Machine-learning estimates:

rhombohedral CrSb2Se6 [R3, rhombohedral] | ML-r²SCAN+rVV10 | spin polarisation at Fermi level 22 %
cubic Zr5In5Co7PdRh2 [F-43m, cubic] | ML-r2SCAN | spin polarisation at Fermi level 2 %